Learned estimates of DFT results for possibly hypothetical materials.

Within ML-DFT (r2SCAN), Ti2Pd6Ni in C2/m is found to have a R(633 nm) of 60.7 %. Within ML-DFT (r2SCAN), Ca5InGa2 in I4/mcm is found to have a R(633 nm) of 59.8 %. B$_3$Ru$_2$Si$_6$TiW$_3$ in #63 was studied in ML-DFT (r2SCAN), where its R(633 nm) equals 48.7 %. GeNb$_9$Rh$_4$ in #140 was studied in ML-DFT (r2SCAN), where its R(633 nm) equals 63.7 %. Within ML-DFT (r2SCAN), Al$_6$NbScYZn in #3 is found to have a R(633 nm) of 55.4 %. Within ML-DFT (r2SCAN), Y2Ir5Ga2 in P31m is found to have a R(633 nm) of 59.0 %. AgBiLa$_2$ in #160 was studied in ML-DFT (r2SCAN), where its R(633 nm) equals 43.7 %. Ir$_6$MgTi$_8$ in #191 was studied in ML-DFT (r2SCAN), where its R(633 nm) equals 54.3 %. BiCa$_4$Ga in #15 was studied in ML-DFT (r2SCAN), where its R(633 nm) equals 46.8 %. B$_6$Hf$_2$Ni$_3$ in #65 was studied in ML-DFT (r2SCAN), where its R(633 nm) equals 54.8 %. CoSi$_2$Sn$_2$ in #164 was studied in ML-DFT (r2SCAN), where its R(633 nm) equals 57.5 %. Within ML-DFT (r2SCAN), Ag$_2$Au$_8$Ca$_6$GaZn in #11 is found to have a R(633 nm) of 65.6 %. Within ML-DFT (r2SCAN), ZnIn4Ni12SnSb6 in P3m1 is found to have a R(633 nm) of 54.7 %. AuLa$_4$Ni in #15 was studied in ML-DFT (r2SCAN), where its R(633 nm) equals 63.3 %. Within ML-DFT (r2SCAN), Pt$_4$S in #87 is found to have a R(633 nm) of 63.2 %. As$_2$BaCuZn in #119 was studied in ML-DFT (r2SCAN), where its R(633 nm) equals 26.3 %. CoCu$_2$Fe$_3$HfZr$_2$ in #38 was studied in ML-DFT (r2SCAN), where its R(633 nm) equals 55.7 %. As$_5$In$_2$Rh in #55 was studied in ML-DFT (r2SCAN), where its R(633 nm) equals 51.3 %. Ag$_5$Al$_8$Gd$_{10}$Pd$_2$Ru$_2$ in #55 was studied in ML-DFT (r2SCAN), where its R(633 nm) equals 53.7 %. Within ML-DFT (r2SCAN), IrPdSrTl$_2$ in #129 is found to have a R(633 nm) of 59.9 %. Sr5TiGa6As3 in Fmmm was studied in ML-r2SCAN+rVV10, where its R(633 nm) equals 43.1 %. In$_3$Mo$_3$Ta$_2$ in #72 was studied in ML-DFT (r2SCAN), where its R(633 nm) equals 55.6 %. Within ML-DFT (r2SCAN), CoGa$_2$Ti$_6$ in #189 is found to have a R(633 nm) of 52.9 %. Within ML-DFT (r2SCAN), AuCoRuTi in #47 is found to have a R(633 nm) of 63.7 %. Within ML-DFT (r2SCAN), AgAl$_4$Au$_3$Ba$_2$ in #115 is found to have a R(633 nm) of 64.6 %. Ti4Ge2BN in P-3m1 was studied in ML-DFT (r2SCAN), where its R(633 nm) equals 51.6 %. AgAl$_4$Ca$_2$Pt$_3$ in #115 was studied in ML-DFT (r2SCAN), where its R(633 nm) equals 72.5 %. CoAg5 in Cmmm was studied in ML-DFT (r2SCAN), where its R(633 nm) equals 74.0 %. BiTa2S7 in I4/mcm was studied in ML-r2SCAN+rVV10, where its R(633 nm) equals 35.1 %. Within ML-r2SCAN+rVV10, Ba$_3$Bi$_5$Nd in #193 is found to have a R(633 nm) of 45.3 %. Within ML-DFT (r2SCAN), YPd3In2 in P63/mmc is found to have a R(633 nm) of 54.8 %. GaS$_4$Sc$_2$ in #227 was studied in ML-DFT (r2SCAN), where its R(633 nm) equals 12.6 %.